Compound, Symmetry, Functional, (ρλ)_max (worst transport axis) [×10⁻¹⁶ Ω m²]
TiHf3Ge4, "Pm, No. 6", ML-DFT-r2SCAN, 44.1
ReB4, "Immm, No. 71", ML-DFT-r2SCAN, 38.6
SrNi2SbAs, "P4/nmm, No. 129", ML-DFT-r2SCAN, 36.0
ZrTa3N4, "P3, No. 143", ML-DFT-r2SCAN, 29.5
LiRhSb2, Pnma, ML-DFT-r2SCAN, 76
Ta5V10Pd2W3, "P4/mmm, No. 123", ML-DFT-r2SCAN, 22.8
Hf6Co8Be15, "R3m, No. 160", ML-DFT-r2SCAN, 32.5
ZrCuPdAs, P4/nmm, ML-DFT-r2SCAN, 32.2
Sc5CoLa4, "P4/mmm, No. 123", ML-DFT-r2SCAN, 51
Ca4Pt, "I41/amd, No. 141", ML-DFT-r2SCAN, 34.3
MgCo3Sn2, "P4/mmm, No. 123", ML-DFT-r2SCAN, 32.3
Ba2In3Ga3Bi3Sb3, "P63/m, No. 176", ML-r²SCAN+rVV10, 154
La3GaF3, C2/m, ML-DFT-r2SCAN, 124
Ba2Sn3Bi3, "P-62m, No. 189", ML-r²SCAN+rVV10, 56
YCa12, "I4/mmm, No. 139", ML-DFT-r2SCAN, 23.4
V2Ti4C3Sb3, P-3m1, ML-DFT-r2SCAN, 24.6
Pt14Te25, Cm, ML-DFT-r2SCAN, 67
Zr8Ga4CO3, P-3m1, ML-DFT-r2SCAN, 43.1
AlInAg21Te6S7, "Pmn21, No. 31", ML-DFT-r2SCAN, 268
Ba4YTi3Se6S2, "P4/mmm, No. 123", ML-r²SCAN+rVV10, 366
SrCaMgGeRu2, "P-3c1, No. 165", ML-r²SCAN+rVV10, 90
Ca3Nd2Er2Ge3Au2, P4, ML-DFT-r2SCAN, 89
Sc3CuGePd6Pt11, "P1, No. 1", ML-DFT-r2SCAN, 21.8
LaRh4Zn6, P-6m2, ML-DFT-r2SCAN, 26.0